Predictions of a model fitted to DFT for known or invented materials (not first-principles results).

ML-r2SCAN+U shifted to the HSE06 gap gives Ca6Cd5O15 (space group No. 155) a birefringence in the long-wavelength limit of 0.11.